Q: What does ML-DFT (r2SCAN) give for NaCa2O2Br (P6222)?
A: The mean phonon frequency is 238 cm-1.